ML-r²SCAN with HSE06 band edges predicts that TaNi₃/InGaAs₂ (001) (remark: this method failed a lab check) has a Schottky barrier Φ_n of 0.01 eV.